ML-r²SCAN predicts that tetragonal Th2Pd2Bi (P4/mbm, no. 127) has an elastic constant (C12) of 91 GPa.